Formula  Symmetry  Theory  Elastic tensor component C66 [GPa]
VRu3O4F9  P21  ML-r2SCAN meta-GGA  33.1